# Neural-network predictions for known or invented materials (not simulated directly)

According to ML-r2SCAN+rVV10, the ZrGe(010) (Pnma)/Ca3WO6(001) (P21/c) interface, coincidence cell 3 (remark: this method failed a lab check) has a work per unit area to separate the interface into two free surfaces of 1.7 J m⁻².
According to ML-r2SCAN, amorphous Mo86Si11N3 (remark: a learned potential made the glass; the modulus is about 15% above a fully relaxed glass's) has a Young's modulus of 188 GPa.
At the ML-r2SCAN+rVV10 level, amorphous Ta-S-Si-P (28 at.% S, 9 at.% Si and 8 at.% P, balance Ta) (remark: a learned potential made the glass) shows a formation energy per atom (E_form) of -0.6 eV atom⁻¹.
According to ML-r2SCAN and r2SCAN+rVV10, EuTb2S4 (I-42d, no. 122) has a static dielectric constant of 19.
At the ML-r2SCAN+rVV10 with HSE06 band edges level, F-43m BeTe(110) on P4/nmm LaCuOS(102), fit 2 shows a ΔEv (BeTe relative to LaCuOS) of 0.2 eV.
According to ML-r2SCAN, Mo10Pt3C5 (P4mm, no. 99) has a direction-averaged coefficient of linear thermal expansion (CLTE) at 300 K of 6 10⁻⁶/K.
According to ML-r2SCAN+rVV10 with HSE06 band edges, the TaAs2(20-1) (C2/m)/InS(010) (Pnnm) interface, coincidence cell 2 (remark: this method failed a lab check) has an n-SBH of 0.8 eV.
According to ML-r2SCAN, amorphous Sn-Te-S (28 at.% Te and 8 at.% S, balance Sn) (remark: a learned potential made the glass) has a static dielectric constant ε0 of 38.
At the ML-r2SCAN with hybrid band edges level, amorphous Ga0.6Ge0.4O1.46N0.16 on GaN (remark: a learned potential made the glass; this method failed a lab check) shows an electron tunneling barrier of 0.6 eV.
At the ML-r2SCAN level, a neutral Sr vacancy in SrIrB5 (P4/mmm) (Sr-rich) shows a defect formation energy of 2.8 eV.
According to ML-HSE06, amorphous Si77Mg23 oxynitride with 34% N (remark: a learned potential made the glass) has a predicted Eg (with band tails) of 4.4 eV.
According to ML-r2SCAN, PdSr2 (C2/m, no. 12) has a bulk elastic modulus of 22 GPa.
According to ML-r2SCAN+rVV10, amorphous hafnium aluminum silicon oxide (Hf0.57Al0.29Si0.14O1.855) (remark: a learned potential made the glass) has a Young's modulus of 138 GPa.
According to ML-r2SCAN with HSE06 band edges, Si(P) in PdP2 (palladium diphosphide) (C2/c, no. 15) (under the most favorable growth conditions for the defect) (remark: further charges may be stable) has a formation energy with the Fermi level at midgap of 0.8 eV.
According to ML-r2SCAN, La3Rh4In2 (P-31m, no. 162) has an unscreened plasma frequency of 3.0 eV.
According to ML-HSE06+SOC, MgSe0.375Te0.625/ZnTe on AlP0.0625Sb0.9375(001) (remark: this method failed a lab check) has a ΔEv (MgSe0.375Te0.625 relative to ZnTe) of -0.9 eV.